ML-HSE06 gives interstitial Li in LiSrAlSb2 (P3m1) (remark: further charges may be stable) an ε(+1/0) − E$_{v}$ of 0.64 eV.